Q: What does ML-HSE06 give for amorphous Al20Si17.5Sr4.2O36.8N21.6 (remark: a learned potential made the glass)?
A: The predicted gap with tail states is 4.21 eV.

Q: What does ML-r²SCAN give for amorphous Ge25.3Al7.6Ti1.7O65.4 (remark: a learned potential made the glass)?
A: The predicted gap with tail states is 3.57 eV.

Q: What does ML-r2SCAN+D3 give for amorphous Si6Sb4Se90 (remark: a learned potential made the glass)?
A: The predicted electronic band gap ignoring tail states is 1.60 eV.

Task: estimate the ML-r²SCAN result for amorphous Ga33.8Y4.8Ti1.2O60.2 (remark: a learned potential made the glass).
Answer: predicted gap with tail states 3.29 eV

Task: estimate the ML-HSE06 result for amorphous Te25.9Al4.8Ti3.4O65.9 (remark: a learned potential made the glass).
Answer: predicted gap with tail states 3.46 eV

Q: What does ML-HSE06 give for amorphous Al19Si13.8La4.5O62.8 (remark: a learned potential made the glass)?
A: The predicted gap with tail states is 5.56 eV.

Task: estimate the ML-HSE06 result for amorphous Ti17.9Y14.7Si3.2O64.2 (remark: a learned potential made the glass).
Answer: predicted gap with tail states 4.36 eV

Task: estimate the ML-HSE06 result for amorphous GeSiTe (atomic ratio Ge:Si:Te = 14:53:33) (remark: a learned potential made the glass).
Answer: predicted electronic band gap ignoring tail states 1.61 eV